{"formula": "Sr3Hf2ZrN6", "sg": "C2/m", "xc": "ML-r2SCAN", "hole Fröhlich parameter αh": 1.20}
{"formula": "YNiSb", "sg": "F-43m", "xc": "ML-r2SCAN", "hole Fröhlich parameter αh": 0.130}